formula  symmetry  system  functional  surface energy [J/m²]
monoclinic Sn2RaO3 (010)  C2/c  -  ML-r2SCAN  0.36
Tl2PdAs4Se6S2  P-1  (110) surface  ML-r2SCAN+rVV10  0.26
tetragonal MgLiFrPo2 (101)  I-4m2  -  ML-r2SCAN+rVV10  0.35
rhombohedral Sn2Ag2Mg2Ba (0001)  R-3m  -  ML-r2SCAN  0.79
monoclinic Al7Ni4La3 (101)  C2/m  -  ML-r2SCAN  1.23
tetragonal Ga8Cu4Th (101)  I4/mmm  -  ML-r2SCAN  0.81
orthorhombic Bi3AgBa2 (110)  Pmm2  -  ML-r2SCAN+rVV10  0.51
cubic AuTa5S (110)  F-43m  -  ML-r2SCAN  2.03
hexagonal V3Bi2Cs3O12 (10-10)  P63  -  ML-r2SCAN  0.33
orthorhombic PbAlScO5 (100)  Amm2  -  ML-r2SCAN  1.00
orthorhombic AgIr3B2 (011)  Pma2  -  ML-r2SCAN  1.90
FeSO3·3H2O  P21/c  (001) surface  ML-r2SCAN+U+rVV10  0.40